{"formula": "hexagonal elemental silicon", "sg": "P63/mmc", "case": "point defect In_Si", "xc": "ML-r2SCAN with HSE06 band edges", "remark": "further charges may be stable", "(0/−) level relative to the valence band maximum [eV]": 0.0}
{"formula": "orthorhombic Sr3Li8Mg3Zn5P10", "sg": "Pmc21", "case": "vanadium dopant on a Li site", "xc": "ML-r2SCAN with HSE06 band edges", "remark": "further charges may be stable", "(0/−) level relative to the valence band maximum [eV]": 1.4}
{"formula": "Sb2P2S5O5", "sg": "R-3", "case": "O vacancy", "xc": "ML-r2SCAN with HSE06 band edges", "remark": "further charges may be stable", "(0/−) level relative to the valence band maximum [eV]": 2.7}
{"formula": "monoclinic GeIrSe", "sg": "P21", "case": "point defect Br_Se", "xc": "ML-r2SCAN with HSE06 band edges", "remark": "further charges may be stable", "(0/−) level relative to the valence band maximum [eV]": 0.9}
{"formula": "VMn2AlS4", "sg": "I-42m", "case": "Cl on S's site", "xc": "ML-hybrid DFT (HSE06)", "remark": "further charges may be stable", "(0/−) level relative to the valence band maximum [eV]": 2.1}
{"formula": "monoclinic gallium antimonate", "sg": "P21/c", "case": "point defect Cr_Sb", "xc": "ML-r2SCAN with HSE06 band edges", "remark": "further charges may be stable", "(0/−) level relative to the valence band maximum [eV]": 2.1}
{"formula": "monoclinic zinc molybdenum oxide", "sg": "P2/c", "case": "point defect Sn_Zn", "xc": "ML-r2SCAN with HSE06 band edges", "remark": "further charges may be stable", "(0/−) level relative to the valence band maximum [eV]": 3.5}
{"formula": "tetragonal magnesium cadmium zinc telluride (Mg2CdZn2Te5)", "sg": "I-4m2", "case": "point defect S_Te", "xc": "ML-hybrid DFT (HSE06)", "remark": "further charges may be stable", "(0/−) level relative to the valence band maximum [eV]": 2.5}